Estimated by a model fitted to DFT

Within ML-estimated HSE06 hybrid DFT, Re$_{\mathrm{Ti}}$–S$_{\mathrm{O}}$ in anatase (TiO$_{2}$) (remark: shallow levels aren't counted) is found to have a transition level above valence band (+5/+3) of 1.87 eV.
Within estimated HSE06 hybrid DFT, Ge$_{\mathrm{Si}}$–Lu$_{\mathrm{Si}}$ in low quartz (SiO$_{2}$) (remark: shallow levels aren't counted) is found to have a transition level above valence band (0/-1) of 2.02 eV.
Within ML-estimated HSE06 hybrid DFT, Mg$_{\mathrm{B}}$–Fe$_{\mathrm{i}}$ in h-BN (space group P6$_{3}$/mmc) (remark: shallow levels aren't counted) is found to have a transition level above valence band (0/-1) of 4.62 eV.
Within ML-HSE06 hybrid DFT, Au on Si's site next to interstitial Cl in diamond cubic Si (space group Fd-3m) (remark: shallow levels aren't counted) is found to have a transition level above valence band (+2/+1) of 0.01 eV.
Within surrogate HSE06 hybrid DFT, Ta$_{\mathrm{Zr}}$–W$_{\mathrm{Zr}}$ in monoclinic ZrO$_{2}$ (remark: shallow levels aren't counted) is found to have a transition level above valence band (0/-1) of 4.77 eV.
Within surrogate HSE06 hybrid DFT, Nb on Al's site next to Re on Al's site in α-Al2O3 (space group R-3c) (remark: shallow levels aren't counted) is found to have a transition level above valence band (+6/+5) of 0.1 eV.
Within ML-predicted HSE06 hybrid DFT, a defect pair of Sn incorporated on the Ga sublattice and a vanadium interstitial defect in zincblende GaAs (remark: shallow levels aren't counted) is found to have a transition level above valence band (+2/+1) of 0.83 eV.
Within ML-HSE06 hybrid DFT, C$_{\mathrm{Hf}}$–Mn$_{\mathrm{i}}$ in zircon-type HfSiO$_{4}$ (remark: shallow levels aren't counted) is found to have a transition level above valence band (-2/-3) of 5.52 eV.